Estimated by a model fitted to DFT

When fcc Cu(111) on cubic HfB₁₂(100) is calculated with ML-estimated r2SCAN+rVV10, the interfacial work of separation is 3.32 J m-2.

When cubic LaRu₂(100) on L12 Ni₃Si(100) is calculated with ML-estimated r2SCAN+rVV10, the interfacial work of separation is 3.82 J m-2.

When trigonal SiTe₂(0001) on bcc V(111) is calculated with ML-estimated r2SCAN+rVV10, the interfacial work of separation is 3.63 J m-2.

We ran ML-estimated r2SCAN+rVV10 on orthorhombic Cu₃Sn(001) on hexagonal LiPd(101̄0) and found that its interfacial work of separation is 2.95 J m-2.

We ran ML-estimated r2SCAN+rVV10 on Pm-3m TmTl(111) on Pnma BaCO3(100) (remark: this method failed a lab check: work of separation) and found that its interfacial work of separation is 1.33 J m-2.

When Pd(111)/β-YF3-structured YF₃(001) is calculated with ML-estimated r2SCAN+rVV10 (remark: this method failed a lab check: a work of adhesion's change between two substrates), the interfacial work of separation is 0.72 J m-2.

When Sc(0001)/Ti-terminated 211 MAX-structured Ti₂SnC(0001) is calculated with ML-estimated r2SCAN+rVV10 (remark: this method has passed no lab check, and failed one on pairs that react), the interfacial work of separation is 3.38 J m-2.

We ran ML-estimated r2SCAN+rVV10 on orthorhombic Cu₃Sn(100) on rhombohedral SbI₃(101̄1) (remark: this method failed a lab check: work of separation) and found that its interfacial work of separation is 0.74 J m-2.

When P4/mmm CuAu(101) on Pmn21 Cu2ZnSiS4(010) is calculated with ML-estimated r2SCAN+rVV10 (remark: this method failed a lab check: work of separation), the interfacial work of separation is 0.91 J m-2.

When oP₁₀-CrB₄(001) on TaN(101̄0) (P6̄m2) is calculated with ML-estimated r2SCAN+rVV10, the interfacial work of separation is 2.82 J m-2.

We ran ML-estimated r2SCAN+rVV10 on Fm-3m Na2Te(110) on F-43m SiC(110) and found that its interfacial work of separation is 0.82 J m-2.

When body-centered tetragonal In(001) on hexagonal GaN(0001)A is calculated with ML-estimated r2SCAN+rVV10 (remark: this method failed a lab check: work of separation), the interfacial work of separation is 2.15 J m-2.

We ran ML-estimated r2SCAN+rVV10 on orthorhombic Hf₃AlN(001) on tetragonal V₃B₂(201) and found that its interfacial work of separation is 3.99 J m-2.

When Im-3m Ta(100) on I41/amd YSi2(001) is calculated with ML-estimated r2SCAN+rVV10, the interfacial work of separation is 4.32 J m-2.

We ran ML-estimated r2SCAN+rVV10 on cubic LaRu₂(100) on cubic Yb(100) and found that its interfacial work of separation is 2.4 J m-2.

We ran ML-estimated r2SCAN+rVV10 on Im-3m Ra(110) on R-3m HgIn(11-20) and found that its interfacial work of separation is 1.44 J m-2.